Calculated results with some random noise added

Ga2O3 in C2/m, Hf migration by the vacancy mechanism, β-phase, on Ga's site, paired with a vacancy of Ga, charge -2 | approximate r2SCAN (remark: r2SCAN's barrier changed by -0.35 eV from the smaller supercell to the larger, so it may not be converged in the cell's size) | migration barrier along [0 1 0] 2.56 eV
tetragonal SnO, interstitial Na diffusion, singly positive | approximate r2SCAN | migration barrier in the (0 0 1) plane 0.6 eV
rhombohedral LaAlO<sub>3</sub>, V<sub>O</sub>-mediated S<sub>O</sub> diffusion, doubly positive | approximate HSE06 | ΔE<sub>m</sub> for 3D migration 1.09 eV
Si2N2O in Cmc21, F migration by the interstitial mechanism, orthorhombic, charge -1 | approximate HSE06 | migration barrier along [0 0 1] 0.91 eV
HfSiO4 in I41/amd, Ag migration by the interstitial mechanism, zircon-type, charge +1 | approximate HSE06 | migration barrier along [0 0 1] 0.32 eV
ZnO in P63mc, Si migration by the vacancy mechanism, wurtzite, on Zn's site, paired with a vacancy of Zn, charge 0 | approximate r2SCAN | migration barrier in the (0 0 1) plane 2.42 eV
AlN, interstitial Zr diffusion, net charge +4 | approximate r2SCAN (remark: In r2SCAN a form with the displaced host atom further from the guest, or the host further rearranged, lies up to 0.6 eV below the lowest compact form) | migration barrier in the (0 0 1) plane 1.86 eV
GaN, V<sub>N</sub>-mediated S<sub>N</sub> diffusion, doubly positive | approximate r2SCAN (remark: The guest and the vacancy have formal charges of one sign, so they may repel, and be kept together only by the definition) | migration barrier in the (0 0 1) plane 4.14 eV
CdTe, interstitial Br diffusion, singly positive | approximate r2SCAN | ΔE<sub>m</sub> for 3D migration 0.31 eV
fluorite-type CaF<sub>2</sub>, interstitial Ni diffusion, doubly positive, unpaired electrons: 2 | approximate HSE06 | ΔE<sub>m</sub> for 3D migration 1.83 eV
4H-SiC, V<sub>C</sub>-mediated N<sub>C</sub> diffusion, doubly positive, unpaired electrons: 1 | approximate r2SCAN | migration barrier in the (0 0 1) plane 4.59 eV
polar orthorhombic HfO<sub>2</sub>, interstitial B diffusion, triply positive | approximate HSE06 | migration barrier along [0 0 1] 0.73 eV
TiO2 in I41/amd, Pt migration by the interstitial mechanism, anatase, charge +2 | approximate HSE06 | ΔE<sub>m</sub> for 3D migration 1.88 eV
bulk 2H-WS<sub>2</sub>, interstitial Li diffusion, singly positive | approximate HSE06 | migration barrier in the (0 0 1) plane 0.57 eV
ZnTe, interstitial C diffusion, net charge 0 | approximate HSE06 | ΔE<sub>m</sub> for 3D migration 1.1 eV
tetragonal SrTiO<sub>3</sub>, V<sub>O</sub>-mediated Cl<sub>O</sub> diffusion, triply positive | approximate r2SCAN (remark: The guest and the vacancy have formal charges of one sign, so they may repel, and be kept together only by the definition) | ΔE<sub>m</sub> for 3D migration 0.27 eV